Surrogate-model predictions

We ran estimated r2SCAN+rVV10 on the interface between Mg(0001) and Al-terminated aluminium diboride-type AlB₂(0001) (remark: this method has passed no lab check, and failed one on pairs that react) and found that its separation work is 1.45 J m⁻². When a cubic Ag(110)/tetragonal CdGeAs₂(101) junction is calculated with estimated r2SCAN+rVV10 (remark: this method failed a lab check: work of separation), the ideal work of separation (W_sep) is 1.17 J m⁻². When a cubic SrHg(100)/cubic TaN(100) junction is calculated with estimated r2SCAN+rVV10, the ideal work of separation (W_sep) is 1.22 J m⁻². We ran estimated r2SCAN+rVV10 on an orthorhombic PdGe(101)/hexagonal MoC(112̄0) junction and found that its ideal work of separation (W_sep) is 2.96 J m⁻². When Pmmn Cu3Al(001) on Cmcm VB(111) is calculated with estimated r2SCAN+rVV10, the ideal work of separation (W_sep) is 3.72 J m⁻². We ran estimated r2SCAN+rVV10 on a tetragonal CoPt(101)/tetragonal La₂BiO₂(103) junction and found that its ideal work of separation (W_sep) is 1.8 J m⁻². When a tetragonal BaTe₃(001)/orthorhombic SiS₂(010) junction is calculated with estimated r2SCAN+rVV10, the ideal work of separation (W_sep) is 0.16 J m⁻². We ran estimated r2SCAN+rVV10 on a hexagonal Zr(0001)/trigonal SrZn₂P₂(0001) junction (remark: this method failed a lab check: work of separation) and found that its ideal work of separation (W_sep) is 2.31 J m⁻². We ran estimated r2SCAN+rVV10 on P63/mmc Nd(0001) on R-3m Ca2PI(0001) (remark: this method failed a lab check: work of separation) and found that its ideal work of separation (W_sep) is 0.48 J m⁻². We ran estimated r2SCAN+rVV10 on a rhombohedral CdCN₂(011̄2)/trigonal SrMg₂As₂(101̄1) junction and found that its ideal work of separation (W_sep) is 0.8 J m⁻². When a cubic Mg₂Sn(110)/cubic MgAl₂O₄(110) junction is calculated with estimated r2SCAN+rVV10, the ideal work of separation (W_sep) is 1.15 J m⁻². We ran estimated r2SCAN+rVV10 on a hexagonal Sm(0001)/cubic TmTl(100) junction and found that its ideal work of separation (W_sep) is 2.26 J m⁻². We ran estimated r2SCAN+rVV10 on Pnma GeS(100) on R3m GeTe(11-20) and found that its ideal work of separation (W_sep) is 0.39 J m⁻². When Fm-3m LaSe(100) on P4/nmm LaSF(001) is calculated with estimated r2SCAN+rVV10 (remark: this method failed a lab check: work of separation), the ideal work of separation (W_sep) is 0.74 J m⁻². We ran estimated r2SCAN+rVV10 on a cubic La(110)/hexagonal MoS₂(0001) junction (remark: this method failed a lab check: work of separation) and found that its ideal work of separation (W_sep) is 1.22 J m⁻². When a hexagonal Zr₅Al₃C(101̄0)/cubic TlCl(100) junction is calculated with estimated r2SCAN+rVV10 (remark: this method failed a lab check: work of separation), the ideal work of separation (W_sep) is 0.64 J m⁻². When a tetragonal MoO₂(001)/tetragonal TaMoN(001) junction is calculated with estimated r2SCAN+rVV10, the ideal work of separation (W_sep) is 1.99 J m⁻². We ran estimated r2SCAN+rVV10 on Pnma LaYO3(100) on Cmcm MgTi2O5(001) and found that its ideal work of separation (W_sep) is 1.37 J m⁻². When a cubic La(111)/orthorhombic Cu₂GeTe₃(101) junction is calculated with estimated r2SCAN+rVV10, the ideal work of separation (W_sep) is 1.97 J m⁻². When a tetragonal Nb₅Te₄(100)/cubic Cu(100) junction is calculated with estimated r2SCAN+rVV10, the ideal work of separation (W_sep) is 0.91 J m⁻². When a tetragonal AgGaS₂(110)/rhombohedral RbDyS₂(101̄1) junction is calculated with estimated r2SCAN+rVV10, the ideal work of separation (W_sep) is 0.5 J m⁻². We ran estimated r2SCAN+rVV10 on a cubic LaTe(100)/cubic CsF(110) junction (remark: this method failed a lab check: work of separation) and found that its ideal work of separation (W_sep) is 0.66 J m⁻². When Pm-3m BaSnO3(110) on P-4m2 AlInAs2(100) [zincblende (110)] is calculated with estimated r2SCAN+rVV10, the ideal work of separation (W_sep) is 1.94 J m⁻². When an orthorhombic TiGe₂(010)/tetragonal TaRu(110) junction is calculated with estimated r2SCAN+rVV10, the ideal work of separation (W_sep) is 3.52 J m⁻².